{"compound": "Al2CO5", "space_group": "P-1", "method": "ML-DFT-r2SCAN", "E_form [eV per atom]": -2.6}
{"compound": "Mg3Sn5Sr2", "space_group": "P-4m2", "method": "ML-DFT-r2SCAN", "plasma frequency [eV]": 4.8}